Neural-network predictions for possibly hypothetical materials.

When MgNiGeO4 in Pnma (at 300 K) is calculated with ML-r2SCAN+U, the lattice thermal conductivity along [001] is 12.5 W m⁻¹ K⁻¹.

We ran ML-r2SCAN+rVV10 with HSE06 band edges on P2/c Lu2WO6(001) on F-43m VFeSb(110) and found that its electron barrier from the substrate into the film is -0.03 eV.

We ran ML-DFT-r2SCAN on scandium titanium molybdenum nitride (ScTi2MoN4) in P2/m and found that its imaginary dielectric function ε2 (interband only) at 1 eV is 35.0.

We ran ML-DFT-HSE06 on SrNbSI5 in P1 and found that its estimated smallest direct gap is 1.55 eV.

We ran ML-DFT-r2SCAN on Sr8Zn5GaPt2 in I4 (remark: probably metallic, and in good metals electrons carry most of the heat) and found that its minimum lattice contribution to the thermal conductivity is 0.388 W m⁻¹ K⁻¹.

When Li4LaTi2V2HgO13 in R3 is calculated with ML-DFT-r2SCAN, the bandgap calculated with spin–orbit coupling (SOC) is 1.06 eV.

We ran ML-r2SCAN + spin-orbit coupling on NaCuF3 in Pnma and found that its Eg (r2SCAN+SOC) is 1.33 eV.

We ran ML-DFT-r2SCAN on copper zinc telluride (Cu2ZnTe3) in Fdd2 and found that its N(EF) is 0.561 per eV per atom.

When RuPtCuIn in F-43m is calculated with ML-DFT-r2SCAN, the solar absorptance at zero transmittance is 40.1 %.

We ran ML-DFT-r2SCAN on intermetallic Pd4ZnPt7 in I-4m2 and found that its elastic stiffness C13 is 195 GPa.

We ran ML-DFT-HSE06 on Co on the Zn site (Co(Zn)) in Zn2MoO4(TeO3) in P21 (remark: further charges may be stable) and found that its (+/0) defect level below the bottom of the conduction band is 3.24 eV.

When KTaP2O6(P2O7) in P212121 is calculated with ML-DFT-r2SCAN, the cv at 298 K is 0.541 J/g·K.